Estimated by a model fitted to DFT

surrogate r²SCAN+rVV10 gives a NaAlF$_4$(010)/cubic CdS(110) junction a work of separation of 0.3 J/m².
surrogate r²SCAN+rVV10 predicts that a BaHBr(001)/PbSe(100) junction has a work of separation of 0.4 J/m².
surrogate r²SCAN+rVV10 gives an In(001)/SrSb$_2$O$_6$(10$\bar{1}$2) junction (remark: this method failed a lab check: work of separation) a work of separation of 1.3 J/m².
surrogate r²SCAN+rVV10 gives a NiB(110)/CaGa$_2$As$_2$(11$\bar{2}$0) junction (remark: this method failed a lab check: work of separation) a work of separation of 2 J/m².